Surrogate-model predictions for materials that may not exist (not calculations)

Calculations on tokyoite (Ba2MnV2O8(OH)) (temperature: 300 K) with ML-r²SCAN+U yield a thermal diffusivity α (lattice only) of 0.71 mm²/s.
Calculations on Cu2SiO4 (I222) (at 300 K) with ML-r²SCAN+U yield a thermal diffusivity α (lattice only) of 3.72 mm²/s.
With ML-r²SCAN+rVV10, we obtain for BiInSe2 (C2) (at 300 K) a thermal diffusivity α (lattice only) of 0.61 mm²/s.
Calculations on orthorhombic CoCrO3F2 (Cmcm, orthorhombic) (temperature: 300 K) with ML-r²SCAN+U yield a thermal diffusivity α (lattice only) of 1.23 mm²/s.